ML-HSE06 gives CuZnInS3 in P-1 an estimated band gap Eg of 1.55 eV.

ML-HSE06 gives PdRhWS₄ in Imma, No. 74 an estimated band gap Eg of 0.00 eV.

ML-HSE06 gives ZrSn₄S₈ in P6₃/mmc, No. 194 an estimated band gap Eg of 0.00 eV.

ML-HSE06 gives InSnSiN₃ in P2₁, No. 4 an estimated band gap Eg of 1.99 eV.

ML-HSE06+D3 predicts that CaSnS₂ in R3̄m, No. 166 has an estimated band gap Eg of 1.74 eV.

ML-HSE06 predicts that KSr₅P₂I₃Br₂ in P2/m, No. 10 has an estimated band gap Eg of 2.41 eV.

ML-HSE06 gives Na2BaP2O7 in P21/c an estimated band gap Eg of 6.83 eV.

ML-HSE06 gives Ra₅Bi₃O in Pnma, No. 62 an estimated band gap Eg of 0.21 eV.

ML-HSE06 gives Ba6Mn5O13 in C2 an estimated band gap Eg of 2.81 eV.

ML-HSE06 gives MgTm₂Se₄ in Pnma, No. 62 (remark: 4f levels left out) an estimated band gap Eg of 2.78 eV.

ML-HSE06 predicts that Sc₁₅Ta₁₆S₆₀(AsS₄) in C2, No. 5 has an estimated band gap Eg of 1.70 eV.

ML-HSE06 gives ZrSi2N2 in P-3m1 an estimated band gap Eg of 0.00 eV.

ML-HSE06 predicts that Be₁₂H₁₃CdCl₂N₅ in P1̄, No. 2 has an estimated band gap Eg of 4.78 eV.

ML-HSE06 predicts that As₄N₄Cl₈ in P4₂/n, No. 86 has an estimated band gap Eg of 4.28 eV.

ML-HSE06 gives C₄H₁₀I₃BrOPd in P2₁2₁2₁, No. 19 an estimated band gap Eg of 2.47 eV.

ML-HSE06 gives LiEuZnF₆ in P3̄1c, No. 163 an estimated band gap Eg of 4.52 eV.

ML-HSE06 predicts that ordered PuZn₀.₇₅Cd₀.₂₅F₆ in P1̄, No. 2 has an estimated band gap Eg of 3.59 eV.

ML-HSE06 gives Co₂S in Cmc2₁, No. 36 an estimated band gap Eg of 0.00 eV.

ML-HSE06 predicts that Cs2Mg2CdSe3S in C2/m has an estimated band gap Eg of 3.28 eV.

ML-HSE06 predicts that Y3ThN4 in R-3m has an estimated band gap Eg of 0.00 eV.

ML-HSE06 predicts that LiZn3GaS5 in P1 has an estimated band gap Eg of 3.68 eV.

ML-HSE06 predicts that SrAl₂Si₂ in P3̄m1, No. 164 has an estimated band gap Eg of 0.00 eV.

ML-HSE06 predicts that Pd₃V₂S₈ in Pbam, No. 55 has an estimated band gap Eg of 1.12 eV.

ML-HSE06 gives HfBi6IrPt3S2 in P3m1 an estimated band gap Eg of 0.00 eV.